# Properties predicted by machine learning for possibly hypothetical materials

ML-HSE06 run on monoclinic GeV2O7 (C2/m), substitutional iodine impurity at the oxygen site (remark: further charges may be stable) finished: (0/1-) charge transition level above the VBM = 3.18 eV
ML-r2SCANh run on hexagonal Zn4Al2O7 (P6_3/mmc) (remark: without LO-TO splitting) finished: highest optical phonon frequency at Γ = 826 cm-1
ML-r2SCAN with HSE06's shift run on non-crystalline In17Zr7Te76 (at.%) (remark: a learned potential made the glass; this method failed a lab check) finished: predicted Tauc gap energy ET = 0.78 eV
ML-r²SCAN run on Fe (Im-3m), dilute Hf solute finished: impurity solution energy relative to its pure element = 0.30 eV
ML-r2SCAN+rVV10 run on Pd(111) in contact with rock salt-type ZrC(110) (remark: this method failed a lab check) finished: work of separation = 4.42 J m⁻²
ML-r2SCAN+rVV10 run on 1L InSe/PtTe finished: rigid work of separation = 0.31 J m⁻²
ML-r2SCAN+rVV10 run on KErS2(10-14) (R-3m) deposited on As(0001) (R-3m) (remark: this method failed a lab check) finished: work of separation = 0.39 J m⁻²
ML-r2SCAN+rVV10 run on Pa2NCl13 (P21/m) finished: shear modulus of elasticity = 5.6 GPa
ML-r2SCAN+rVV10 with HSE06 band edges run on KBr(100) (Fm-3m)/ZrOS(100) (P2_13) stack finished: valence band offset of KBr with respect to ZrOS = -1.53 eV
ML-r²SCAN run on SrZrScAg4 (Pnma) finished: resistivity ρ at 300 K = 55 μΩ·cm
ML-r²SCAN run on cubic Cs2KInF6 (Fm-3m) finished: high-frequency dielectric constant ε∞ (r2SCAN) = 2.17
ML-r²SCAN run on a-Ti45Ta29W26 (at.%) (remark: a learned potential made the glass; the modulus is about 15% above a fully relaxed glass's) finished: tensile modulus = 118 GPa
ML-r²SCAN run on ZrTaPt4 (Fd-3m), (110) surface finished: surface energy = 1.79 J m⁻²
ML-r²SCAN run on tetragonal Mn6ZrPt (P4/mmm) finished: ωp = 3.16 eV
ML-r²SCAN run on rhombohedral Yb(OH)3 (R-3) finished: valence-band hole effective mass = 6.8 m_e
ML-r²SCAN run on non-crystalline GeO2-TiO2-SiO2 (molar ratio 50:33:17) (remark: a learned potential made the glass) finished: dielectric constant κ (static) = 8.3
ML-r²SCAN run on monoclinic Co5In2C3 (Pm) finished: bulk modulus B = 165 GPa
ML-HSE06 with spin–orbit coupling run on In0.25Ga0.75As0.3125Sb0.6875/InAs on GaSb(001) (remark: this method failed a lab check) finished: valence band offset of In0.25Ga0.75As0.3125Sb0.6875 with respect to InAs = 0.47 eV
ML-r2SCAN+rVV10 with HSE06 band edges run on Tl(0001) in contact with thortveitite-type Sc2Si2O7(111) finished: Schottky barrier height for electrons = 1.82 eV
ML-r2SCAN+rVV10 run on monoclinic LiCa3YH5Br5 (P2/m) finished: CBM effective mass = 1.17 m_e
ML-r²SCAN run on (10-17)-oriented rhombohedral ScZrB2N surface (R3m) finished: work function Φ = 3.42 eV
ML-r²SCAN run on monoclinic Co4Ag3Au5 (Cm) finished: bulk modulus B = 141 GPa
ML-r2SCAN+rVV10 with HSE06 band edges run on CaSe (Pnma), Li on Ca's site (remark: further charges may be stable) finished: (0/1-) charge transition level above the VBM = 0.33 eV
an ML model of an optimally tuned hybrid with spin-orbit coupling run on monoclinic RbLiSnSe3 (P2_1/m) finished: predicted bandgap energy = 2.22 eV
ML-r2SCAN+U, with HSE06's ε∞ run on FeSeO4 (Pnma) finished: static dielectric constant = 8.4
ML-r2SCAN+rVV10 run on monolayer h-BN on PtTe finished: rigid work of separation = 0.26 J m⁻²
ML-r2SCAN+rVV10 with HSE06 band edges run on Sc4C3(110) (I-43d)/B6O(0001) (R-3m) stack finished: valence band offset of Sc4C3 with respect to B6O = 2.63 eV
ML-r2SCAN and HSE06 run on CsRaNpCoSO5 (P-1) finished: high-frequency dielectric constant = 3.69
ML-r²SCAN run on tetragonal Mg2Rh5C3 (P4/mbm) finished: ωp = 3.51 eV
ML-HSE06 run on orthorhombic BiPS (Pnma), sulfur vacancy (remark: further charges may be stable) finished: (1+/0) charge transition level above the VBM = 0.51 eV
ML-r2SCAN with HSE06 band edges run on orthorhombic SrY2O4 (Cmcm), substitutional magnesium impurity at the yttrium site (remark: further charges may be stable) finished: (1+/0) charge transition level above the VBM = 0.77 eV
ML-r2SCAN+rVV10 run on Ir(111) in contact with orthorhombic perovskite-type LaInO3(100) (remark: this method failed a lab check) finished: work of separation = 1.81 J m⁻²